Q: What does ML-r²SCAN+rVV10 with HSE06 band edges give for the Ca-terminated CaZrO3(010)/Ni(001) interface?
A: The n-type Schottky barrier is 2.06 eV.

Q: What does ML-r2SCAN give for LaAg6Zn6 (space group Immm)?
A: The shear modulus μ is 29.1 GPa.